Estimated by a model fitted to DFT

formula	system	functional	binding energy (attraction positive) for Se_N(+1) + Fe_i(0) → Se_N–Fe_i(+1) [eV]
wurtzite AlN	Se on N's site next to interstitial Fe	ML-HSE06	0.23